{"compound": "Ba3NiSn2O9", "space_group": "R3m", "method": "ML-r2SCAN+U", "C44 [GPa]": 54.7}